Estimated by a model fitted to DFT

Q: What does ML-predicted r²SCAN+rVV10 give for W(110) on Mo2N(001) (anti-anatase structure) (remark: this method has passed no lab check, and failed one on pairs that react)?
A: The work of separation is 4.49 J/m2.

Q: What does ML-predicted r²SCAN+rVV10 give for P42/mnm GeO2(100) on P212121 Ag2SiO3(001)?
A: The work of separation is 0.48 J/m2.

Task: estimate the ML-predicted r²SCAN+rVV10 result for PdCu3(100)/Mg4Nb2O9(0001) (remark: this method failed a lab check: work of separation).
Answer: work of separation 0.88 J/m2

Q: What does ML-predicted r²SCAN+rVV10 give for Te2O5(10-1)/PtF4(010)?
A: The work of separation is 0.66 J/m2.

Q: What does ML-predicted r²SCAN+rVV10 give for BaSnO3(100)/AgLaOS(102)?
A: The work of separation is 1.6 J/m2.

Task: estimate the ML-predicted r²SCAN+rVV10 result for Nb3Al2C(100)/ZrSiS(001).
Answer: work of separation 1.81 J/m2

Task: estimate the ML-predicted r²SCAN+rVV10 result for F-43m CdTe(110) on P-43m Cu3TaSe4(110).
Answer: work of separation 0.53 J/m2

Task: estimate the ML-predicted r²SCAN+rVV10 result for SmRh(110)/Sc3InN(110).
Answer: work of separation 2.55 J/m2

Task: estimate the ML-predicted r²SCAN+rVV10 result for Ir(111) deposited on SrMoO4(112) (scheelite type) (remark: this method failed a lab check: a work of adhesion's change between two substrates).
Answer: work of separation 0.82 J/m2

Q: What does ML-predicted r²SCAN+rVV10 give for Cu2CdSiTe4(001)/MgSe(100)?
A: The work of separation is 0.37 J/m2.

Task: estimate the ML-predicted r²SCAN+rVV10 result for SrPd2(111)/YScO3(110) (remark: this method failed a lab check: work of separation).
Answer: work of separation 1.72 J/m2

Q: What does ML-predicted r²SCAN+rVV10 give for Pb(100)/RuSb2(010) (remark: this method failed a lab check: work of separation)?
A: The work of separation is 1.07 J/m2.